Zn₂RbCsAs₂ (P3̄m1, No. 164) by ML-r2SCAN+rVV10 => net moment 0.000 μB/atom
KLa2NpW3O14 (Pbcm) by ML-r2SCAN+U => net moment 0.001 μB/atom
POF₃ (Pnma, No. 62) by ML-HSE06+D3 => net moment 0.000 μB/atom
Al₆Sb₂As₃P (Fmm2, No. 42) by ML-r2SCAN => net moment 0.000 μB/atom
Rh₆Pd₅Co (Immm, No. 71) by ML-r2SCAN => net moment 0.674 μB/atom
Pd2Cu3Hg2 (Ima2) by ML-r2SCAN => net moment 0.000 μB/atom
Pt₃Sr (Pm3̄m, No. 221) by ML-r2SCAN => net moment 0.000 μB/atom
SnPbCa₂OS₃ (Pmmm, No. 47) by ML-r2SCAN => net moment 0.000 μB/atom